Estimates for ideal, clean interfaces

Formula & Method & Remark & Interfacial work of separation [J/m²] \\
\hline
P63/mmc Mo2GaC(0001) on C2/c Ta6S(10-1) & ML-predicted r2SCAN+rVV10 & - & 4.71 \\
Ag(111)/InF$_3$(10$\bar{1}$4) interface & ML-predicted r2SCAN+rVV10 & this method failed a lab check: work of separation & 0.77 \\